- AcMgReO₆ in #149, temperature: 300: ML-r²SCAN mean κ_lat at 300 K with no phonon–isotope scattering (r2SCAN phonon BTE) 2.95 W m-1 K-1
- BaCa7Mn16As8N8 in Cmcm: ML-r2SCAN+rVV10 mean κ_lat at 300 K with no phonon–isotope scattering (r2SCAN phonon BTE) 3.8 W m-1 K-1
- NaTaSiO5 in Fdd2, at 300 K: ML-r²SCAN κ_lat without phonon-isotope scattering 2.60 W m-1 K-1
- SiTeS in #14: ML-r2SCAN+D4 mean κ_lat at 300 K with no phonon–isotope scattering (r2SCAN phonon BTE) 1.88 W m-1 K-1
- BiCu₅S₄ in #52: ML-r²SCAN mean κ_lat at 300 K with no phonon–isotope scattering (r2SCAN phonon BTE) 0.85 W m-1 K-1
- barium monoxide in #217: ML-r²SCAN mean κ_lat at 300 K with no phonon–isotope scattering (r2SCAN phonon BTE) 5.3 W m-1 K-1
- KGeON in #29, at 300 K: ML-r²SCAN κ_lat without phonon-isotope scattering 4.2 W m-1 K-1
- Zn₃Te₂Se in #9: ML-r²SCAN mean κ_lat at 300 K with no phonon–isotope scattering (r2SCAN phonon BTE) 11.5 W m-1 K-1